Estimated by a model fitted to DFT

According to estimated HSE06, substitutional Mn on the Hf sublattice paired with a Cu atom at an interstitial site in monoclinic HfO2 (P21/c) has a binding energy (positive if they attract) (Mn_Hf(-3) + Cu_i(-1) → Mn_Hf–Cu_i(-4)) of 0.11 eV.